At the ML-OFR2 level, NOV₃ in #221 shows a ΔHf of -1.37 eV atom⁻¹. According to ML-r²SCAN, In₂Rh₃Zr₂ in #160 has an elastic shear modulus of 54 GPa. According to ML-r²SCAN, the (20-1) AsO₇P₂Rb surface in #5 has an IP of 6.70 eV. At the ML-r²SCAN level, Mg7C2N2 in R3m shows a predicted bandgap of 0.95 eV. At the ML-HSE06 level, CsLaNpO₇Ta in #174 shows an ion-clamped dielectric constant of 3.84. According to ML-HSE06, C₄H₂₀B₆N₂O₁₄ in #2 has a predicted bandgap of 7.43 eV. According to ML-r²SCAN, the neutral zinc vacancy (V_Zn) in F₃LiZn in #148 (Zn-rich limit) has a ΔEf of 8.68 eV. According to ML-r²SCAN with HSE06 band edges, magnesium substituting for indium (Mg_In) in CuInSSe in #9 (remark: further charges may be stable) has an acceptor level (0/−) above Ev of 0.03 eV.